Machine-learning estimates, not calculations

Calculations on a film of La(111) on B-terminated ScB2(0001) with estimated r2SCAN+rVV10 (remark: this method has passed no lab check, and failed one on pairs that react) yield an interface separation energy of 4.64 J/m2. Calculations on δ-NbN(100)/β-WP2(021) with estimated r2SCAN+rVV10 yield a work of separation per unit area of 1.85 J/m2.